Estimates, from a fitted model

We study Ba₂Ca₂Fe₁₂O₂₂, whose ML-estimated ion-clamped dielectric constant is 5.5.